Surrogate-model predictions

crystal, symmetry, case, functional, result
silicon, -, nearest-neighbor pair of substitutional phosphorus on the silicon sublattice and substitutional germanium on the silicon sublattice, ML-HSE06, equilibrium binding energy at the valence band's top -0.01 eV
germanium, -, nearest-neighbour configuration of Zn on the Ge sublattice and Al substituting for Ge, ML-predicted HSE06, binding energy (positive if they attract) (between neutral defects) -0.13 eV
α-Al2O3, R-3c, Hf_Al-Re_Al complex, ML-HSE06, binding energy evaluated at the conduction band's bottom 1.44 eV
alpha-quartz SiO2, P3221, nearest-neighbor pair of Y replacing a Si atom and an Al_Si substitution, ML-estimated HSE06, binding energy associated with Al_Si(+1) + Y_Si(+1) → Al_Si–Y_Si(+2) 1.41 eV
"Hf0.5Zr0.5O2 in hafnia's polar orthorhombic form, with Hf and Zr in alternate (001) planes", -, Cu substituting for Zr paired with a single Y atom replacing Hf at nearest-neighbour distance, ML-estimated HSE06, pair binding energy (Cu_Zr(+1) + Y_Hf(-1) → Cu_Zr–Y_Hf(0)) 1.01 eV
zinc-blende GaAs, -, O on the As sublattice with a single F interstitial as its nearest neighbour, surrogate HSE06, binding energy (positive if they attract) (O_As(+1) + F_i(-1) → O_As–F_i(0)) 1.33 eV
4H-SiC, -, complex of a beryllium atom at an interstitial site and interstitial cobalt, ML-HSE06, "complex binding energy, Be_i(0) + Co_i(-1) → Be_i–Co_i(-1) 0.86 eV"
monoclinic HfO2, -, Cu at an interstitial site directly beside Si substituting for O, ML-HSE06, binding energy in the neutral charge state 3.13 eV
β-Ga2O3, -, Zr on Ga's site next to interstitial C, ML-HSE06, E_B (neutral) 0.25 eV
β-Si3N4, -, Sn atom occupying a Si site next to a Zr_Si substitution, ML-estimated HSE06, "binding energy, neutral complex from neutral partners -0.09 eV"
hexagonal BN, -, K interstitial next to interstitial Mn, ML-estimated HSE06, binding energy when E_F lies at the valence band's top -1.33 eV
wurtzite ZnO, -, first-neighbour pair formed by a single N interstitial and interstitial H, ML-predicted HSE06, binding energy of the complex formed via H_i(+1) + N_i(0) → H_i–N_i(+1) 0.74 eV